## cubic GaAs(110) covered by hexagonal NbGe₂(10-10)
ML-r²SCAN+rVV10 results
remark: this method failed a lab check
work of separation (WoS): 1.5 J m-2

## SnPu3O8 (P63), P on Pu's site
ML-HSE06 hybrid DFT results
remark: further charges may be stable
ε(0/+1) − E_v: 1.8 eV